# Output of a DFT surrogate for materials that may not exist (not first-principles results)

## orthorhombic ZnCr3NiRh5Au (Pmmm, no. 47)
ML-r2SCAN meta-GGA results
worst-axis ρ0λ: 21.7 ×10⁻¹⁶ Ω m²

## C12H9ClN4OS (P-1)
ML-r2SCAN+rVV10 results
energy spacing of the two uppermost valence bands: 0.052 eV